Estimated by a model fitted to DFT

P on Al's site next to interstitial Mn in alpha-Al2O3 (R-3c) was studied in ML-estimated HSE06 (remark: shallow levels aren't counted), where its (+5/+6) thermodynamic transition level above the valence band edge equals 0.05 eV.